ML estimates for possibly hypothetical materials:

Crystal, Space group, Functional, Remark, Result
Ca4P2Te, #122, ML-r²SCAN and r²SCAN+rVV10, -, static dielectric constant 17.6
trigonal Si3N4(10-10) on a marcasite-type OsSb2(110) substrate, -, ML-r²SCAN+rVV10, this method failed a lab check, work of separation 1.41 J/m²